Rough figures, taken from calculations and perturbed at random.

[approximate HSE06 hybrid DFT] The migration barrier (in all three dimensions) for diffusion of Ga-site Ti via Ga vacancies in GaSb (2- charge state) is about 2.10 eV.
The short answer is that the approximate r2SCAN+rVV10 work of separation for Nb(110) on HfN(001) (rock salt structure) is about 3.2 J/m².
Based on approximate r2SCAN meta-GGA, the migration barrier (in all three dimensions) for Hf diffusing interstitially in bixbyite Sc₂O₃ (2+ charge state, unpaired electrons: 2) is estimated at 2.0 eV.
[approximate r2SCAN meta-GGA] The free energy of segregation to grain boundaries for Co alloyed with Ti (T = 650 K) is about -0.24 eV.
Approximate r2SCAN meta-GGA predicts the top of the highest hop in which the guest moves for diffusion of Al-site Sn via Al vacancies in AlAs (2- charge state) to be about 1.4 eV.
Note on P on S's site next to Ta on Mo's site in 2H-MoS2 (P63/mmc): binding energy (positive if they attract) (Fermi level at the valence band's top) with approximate HSE06 hybrid DFT is 0.1 eV.
The approximate PBE0 result for the transition level above valence band (+2/0) of the Hf–vacancy complex (HfGe–VO) in α-quartz GeO₂ (No. 152) is about 3.29 eV.
Q: What is the approximate HSE06 hybrid DFT transition level above valence band (+2/0) for the Zn–vacancy complex (ZnGa–VSb) in GaSb? A: 0.66 eV.
We report the approximate r2SCAN+rVV10 with HSE06 band edges conduction offset (film less substrate) for HgCdTe₂(001) [zincblende (100)]/hexagonal BN(0001) as -3.1 eV.
